ML estimates for materials that may not exist (not first-principles results):

[ML-r2SCAN] Nb3Mo3Ti2(01-15) surface in R32, rhombohedral: vacuum work function = 4.01 eV
[ML-HSE06 + SOC] InP/Al0.5625Ga0.4375As0.375Sb0.625 interface, coherently strained to (001)-oriented InAs (remark: this method failed a lab check): VBO (first layer relative to the second layer) = -0.52 eV
[ML-r2SCAN] Ba7Hf(BO3)6 in R-3, rhombohedral: static k value = 12.0
[ML-r²SCAN+rVV10] NaIn3SnP4 in P3m1: bulk modulus K = 48.0 GPa